Estimated by a model fitted to DFT

Formula & Symmetry & System & Theory & Remark & Result \\
\hline
2H-AlN & - & S–Y complex (SN–YAl) & surrogate HSE & shallow levels aren't counted & transition level above valence band (+1/0) 5.04 eV \\
ferroelectric orthorhombic HfO2 & - & C–Si complex (CHf–SiHf) & surrogate HSE & shallow levels aren't counted & transition level above valence band (-4/-6) 5.49 eV \\
monoclinic ZrO2 & - & S–W complex (SO–WZr) & ML-estimated HSE & shallow levels aren't counted & transition level above valence band (+4/+2) 1.5 eV \\
4H-SiC & - & Cl–Ga complex (ClC–GaC) & surrogate HSE & shallow levels aren't counted & transition level above valence band (+3/+2) 0.08 eV \\
α-Al2O3 & - & Ga–N complex (Ga_{O}–N_{i}) & estimated HSE & shallow levels aren't counted & transition level above valence band (+4/+2) 2.13 eV \\
α-quartz SiO2 & P3221 & Te on O's site next to a vacancy of O & ML-estimated HSE & shallow levels aren't counted & transition level above valence band (+2/0) 2.83 eV \\
monoclinic HfZrO4 & #7 & As–W complex (AsO–WHf), ordered alloy & ML-estimated HSE & shallow levels aren't counted & transition level above valence band (-3/-4) 5.23 eV \\
cubic diamond (C) & - & Cl–N complex (Cl_{i}–N_{i}) & ML-HSE & shallow levels aren't counted & transition level above valence band (+1/0) 1.52 eV \\
wurtzite GaN & P63mc & La on Ga's site next to Mo on Ga's site & ML-estimated HSE & shallow levels aren't counted & transition level above valence band (+3/+2) 0.85 eV \\
diamond cubic Si & Fd-3m & interstitial F next to interstitial vanadium (V, which isn't a vacancy) & ML-predicted HSE & shallow levels aren't counted & transition level above valence band (+1/0) 0.67 eV \\
tetragonal SrTiO3 & - & B–P complex (BTi–PTi) & estimated HSE & shallow levels aren't counted & transition level above valence band (+1/0) 0.57 eV \\
InGaZnO4 & P2/m & Na on In's site next to Sc on Zn's site, an ordered alloy & estimated HSE & shallow levels aren't counted & transition level above valence band (0/-1) 0.61 eV \\